Throughout this document, values are a machine-learned model's estimates of what the named functional would produce, not calculations or measurements. Some random noise has been added.

The table lists the ML-estimated r²SCAN relaxed separation work for tetragonal zirconia-type HfO2(101) coated with Rh(001), with 1/2 ML of sulfur at the boundary (remark: not checked against measurements) as about 0.2 J/m2.
What does ML-estimated r2SCAN+rVV10 give for the relaxed separation work (lower of the values for leaving the impurity on the film or on the substrate) of Sn(100) bonded to polar orthorhombic hafnia-type ZrO2(210) with 9.5e14 atoms/cm² of sulfur in between (remark: this method failed a lab check: a work of adhesion's change between two substrates)? 0.7 J/m2.
Based on ML-estimated r²SCAN, the dopant segregation energy for the NiSi/Ge(110) heterointerface hosting interstitial titanium (remark: an idealized interface) is estimated at -2.1 eV.
Next is a H–Ca defect pair (H_O–Ca_Si) in zircon-type ZrSiO4, where ML-estimated HSE puts the pairing energy (neutral pair from neutral constituents, positive means attraction) at 2.98 eV.
